Calculated results with some random noise added

When a Nb_Hf substitution next to the O vacancy in monoclinic HfO2 is calculated with approximate HSE06, the binding energy (positive if they attract) (Nb_Hf(0) + v_O(+1) → Nb_Hf–v_O(+1)) is 0.3 eV. We ran approximate HSE06 on substitutional O on the C sublattice paired with Si in place of one C atom in 4H-SiC and found that its pair binding energy at total charge 0 is 1.51 eV. We ran approximate HSE06 on C occupying one O site in the first coordination shell of the Mg_Al substitutional defect in sapphire (Al2O3) (remark: C_O–Mg_Al(+5) may not be converged; C_O(+6) may not be converged) and found that its binding energy (positive if they attract) (C_O(+6) + Mg_Al(-1) → C_O–Mg_Al(+5)) is 3.54 eV. When Si at a site normally held by Hf and F substituting for O on neighbouring sites in Hf0.5Zr0.5O2 in hafnia's polar orthorhombic form, with Hf and Zr in alternate (001) planes is calculated with approximate HSE06, the binding energy, neutral complex from neutral partners is 0.82 eV. When substitutional Sn on the Si sublattice beside As on the Si site in silicon is calculated with approximate HSE06, the neutral-state association energy is 0.38 eV. When Fe at a Ga site paired with Zn in place of one Ga atom in wurtzite GaN is calculated with approximate HSE06, the complex binding energy with E_F at mid-gap is 0.02 eV. When an empty Si lattice site with one Sn atom in place of a host Si atom as its nearest neighbour in α-quartz SiO2 is calculated with approximate HSE06 (remark: Sn_Si–v_Si(-1) can rearrange into a lower defect; Sn_Si–v_Si can rearrange into a lower defect), the binding energy (positive if they attract) (Sn_Si(0) + v_Si(-1) → Sn_Si–v_Si(-1)) is 3.08 eV. When a nearest-neighbor pair of phosphorus substituting for germanium and carbon substituting for germanium in diamond-cubic Ge (space group Fd-3m) is calculated with approximate HSE06, the E_B (neutral) is -0.25 eV.